Machine-learning estimates, not calculations

Q: What does estimated r2SCAN+rVV10 give for F-43m CdTe(110) on Pa-3 MgSe2(110)?
A: The work of separation per unit area is 0.79 J/m².

Task: estimate the estimated r2SCAN+rVV10 result for I41/amd YSi2(103) on Pm-3m HoRh(100).
Answer: work of separation per unit area 3.84 J/m²

Task: estimate the estimated r2SCAN+rVV10 result for the Sb$_{2}$AsS$_{2}$(20-1)/LiCl(100) interface.
Answer: work of separation per unit area 0.3 J/m²

Q: What does estimated r2SCAN+rVV10 give for the Nb$_{2}$AlC(0001)/CaTiO$_{3}$(100) interface (remark: this method failed a lab check: work of separation)?
A: The work of separation per unit area is 2.8 J/m².

Q: What does estimated r2SCAN+rVV10 give for the LaMg(110)/AlF$_{3}$(11-20) interface (remark: this method failed a lab check: work of separation)?
A: The work of separation per unit area is 0.92 J/m².

Q: What does estimated r2SCAN+rVV10 give for the SrMg(100)/CuAu$_{3}$(110) interface?
A: The work of separation per unit area is 2.97 J/m².

Q: What does estimated r2SCAN+rVV10 give for the YNi$_{2}$(110)/TiAl$_{3}$(101) interface?
A: The work of separation per unit area is 3.97 J/m².

Q: What does estimated r2SCAN+rVV10 give for P63/mmc La(0001) on R-3m MgAl2Se4(0001) (remark: this method failed a lab check: work of separation)?
A: The work of separation per unit area is 0.82 J/m².

Q: What does estimated r2SCAN+rVV10 give for the Pt$_{6}$Si$_{5}$(001)/Pt$_{2}$Si(101) interface?
A: The work of separation per unit area is 2.79 J/m².

Q: What does estimated r2SCAN+rVV10 give for the Ba$_{3}$W$_{2}$O$_{9}$(11-20)/SnO$_{2}$(101) interface?
A: The work of separation per unit area is 0.94 J/m².

Q: What does estimated r2SCAN+rVV10 give for the BaS(100)/HfO$_{2}$(001) (Pbca) interface?
A: The work of separation per unit area is 0.95 J/m².

Task: estimate the estimated r2SCAN+rVV10 result for P-3m1 TiTe2(0001) on Fd-3m ScNi2(110).
Answer: work of separation per unit area 2.15 J/m²